Estimates, from a fitted model

# ML-estimated characteristic Debye temperature [kelvin]; ML-estimated room-temperature thermal conductivity [W/(cm K)]; ML-estimated bulk modulus K [GPa]
B4Rh, 707 0.31 243
P-1 O6H11SeSi, 321 0.013 20.0
Rb3PbB7TeO15, 309 0.014 38.1
Tb3O4, 369 0.057 142
zinc silicide (Zn2Si), 413 0.09 77
cobalt iridium oxide (Co15Ir2O15), 426 0.055 185
InSB, 309 0.10 64
intermetallic Au5Sn3, 160 0.30 96
SrAs2Au2, 192 0.12 74
Fe0.48Ni0.52, 433 1.4 176
Zr0.84Nb0.16Pd2Ga, 226 0.071 148
Ce3Ge4Rh3, 264 0.022 98
strontium nickel nitride (SrNi2N2), 370 0.14 93
BaPdP, 240 0.12 73
ytterbium selenide (Yb3Se), 172 0.017 37.5
intermetallic SmZnNi (P-62m), 250 0.15 77